Crystal  Theory  Remark  Ideal work of separation [J/m^2]
Fm-3m Al(100)/R-3m GeSb2Te4(0001)  ML-r2SCAN+rVV10  this method failed a lab check  0.5
R-3m PdCoO2(01-12)/Ibam Ba2ZnSb2(010)  ML-r2SCAN+rVV10  this method failed a lab check  1.3
P6/mmm ThNi2(10-10)/P-3m1 HfTe2(0001)  ML-r2SCAN+rVV10  this method failed a lab check  1.6
Cm B4C(010)/I-42d CuGaSe2(110)  ML-r2SCAN+rVV10  this method failed a lab check  2.1
Fm-3m NiSi2(110)/P3121 BeF2(10-10)  ML-r2SCAN+rVV10  this method failed a lab check  0.5
Amm2 BaTiO3(100)/Fd-3m HfMo2(111)  ML-r2SCAN+rVV10  this method failed a lab check  3.4
Fm-3m CaTe(100)/P-3m1 MgBr2(0001)  ML-r2SCAN+rVV10  this method failed a lab check  0.2
Im-3m Ta(110)/F-43m AgI(100)  ML-r2SCAN+rVV10  this method failed a lab check  1.9
C2/c Cu6Sn5(110)/P-3m1 TiTe2(0001), lattice match 2  ML-r2SCAN+rVV10  this method failed a lab check  0.8
F-43m CuI(111)A/Pnma GeS(100)  ML-r2SCAN+rVV10  this method failed a lab check  0.4
Pbcn MgNb2O6(100)/6H SiC(0001)B  ML-r2SCAN+rVV10  this method failed a lab check  2.4
C2/m As2Te3(001)/Fd-3m C(110)  ML-r2SCAN+rVV10  this method failed a lab check  1.9
Pnma Cr3C2(001)/F-43m InP(110)  ML-r2SCAN+rVV10  this method failed a lab check  2.5
I4/mcm Mo2B(211)/P63/mmc Hf2S(0001)  ML-r2SCAN+rVV10  this method failed a lab check  4.8
P-6m2 TaN(10-10) on Pnma NdGaO3(001)  ML-r2SCAN+rVV10  this method failed a lab check  1.6
P-1 HfZrO4(001) [baddeleyite (001)]/P4/mmm FeNi(100)  ML-r2SCAN+rVV10  this method failed a lab check  2.1
Cmcm NiB(010) on P4/nmm LaOF(001)  ML-r2SCAN+rVV10  this method failed a lab check  0.9
Pm-3m KMgF3(100)/Fd-3m MgSc2S4(100)  ML-r2SCAN+rVV10  this method failed a lab check  0.7
R-3c Ni3C(01-12) on P63/mmc Ru(0001)  ML-r2SCAN+rVV10  this method failed a lab check  4.5
I41/amd ZrSiO4(110) on Pnma LaBO3(101)  ML-r2SCAN+rVV10  this method failed a lab check  1.0
Pmn21 Cu3PSe4(010)/R-3 ZnGeO3(0001)  ML-r2SCAN+rVV10  this method failed a lab check  0.5
Fm-3m Cu(111)/Fm-3m NdO(100)  ML-r2SCAN+rVV10  this method failed a lab check  2.0
Fd-3m HfMo2(111)/I-4 ZnIn2Se4(100), lattice match 2  ML-r2SCAN+rVV10  this method failed a lab check  2.7
P-3m1 CaMg2As2(0001)/F-43m CdTe(110)  ML-r2SCAN+rVV10  this method failed a lab check  0.5
P-4m2 InGaAs2(001) [zincblende (100)]/Fm-3m Xe(100)  ML-r2SCAN+rVV10  this method failed a lab check  0.1
Fm-3m KCl(100)/Pnma Sr2Sn(001)  ML-r2SCAN+rVV10  this method failed a lab check  0.4
I4/mcm Ni2B(110) on P63/mmc Ho(10-11)  ML-r2SCAN+rVV10  this method failed a lab check  4.4
P63/mmc WSe2(0001) on Im-3m W(111), fit 3  ML-r2SCAN+rVV10  this method failed a lab check  1.3
Cc Cu2SiSe3(010)/P6/mmm HfB2(0001)  ML-r2SCAN+rVV10  this method failed a lab check  3.1
P63/mmc BN(0001)/Pnma MoO3(100)  ML-r2SCAN+rVV10  this method failed a lab check  0.2
F-43m GaN(110)/P63/mmc Er(0001)  ML-r2SCAN+rVV10  this method failed a lab check  3.5
I41/amd WB(001) on P21/c As2S3(010)  ML-r2SCAN+rVV10  this method failed a lab check  1.1